{"compound": "C2/m Ni3Sn4(100) on I4/mcm Mo2B(001)", "method": "ML-r2SCAN+rVV10", "remark": "this method failed a lab check", "W_sep [J/m²]": 3.91}
{"compound": "WS2", "space_group": "P63/mmc", "system": "W vacancy", "method": "ML-r2SCAN+rVV10 with HSE06 band edges", "remark": "further charges may be stable", "acceptor ionization energy (1−/0) [eV]": 0.39}
{"compound": "Sr2SeS", "space_group": "R3m", "system": "neutral Va_Sr, Sr-rich", "method": "ML-r2SCAN+rVV10", "formation energy E_f [eV]": 7.03}
{"compound": "TiPd5Pt6", "space_group": "Immm", "system": "(105) face", "method": "ML-DFT-r2SCAN", "γ_surf [J/m²]": 1.75}
{"compound": "AlxGa1−xN (x = 0.875)/In0.0625Al0.3125Ga0.625N heterojunction (substrate: GaN(0001))", "method": "ML-HSE06 + spin-orbit coupling", "remark": "this method failed a lab check", "valence band step from the second layer to the first layer [eV]": -0.33}
{"compound": "AcSn3", "space_group": "Pm-3m", "system": "(211) face", "method": "ML-DFT-PBEsol", "electron work function [eV]": 3.54}
{"compound": "Ni2Ga3/diamond(110) Schottky junction", "method": "ML-DFT-r2SCAN", "γ_int [J/m²]": 4.28}
{"compound": "KLaTe2", "space_group": "R-3m", "system": "neutral Va_Te, Te-rich", "method": "ML-r2SCAN+rVV10", "formation energy E_f [eV]": 4.48}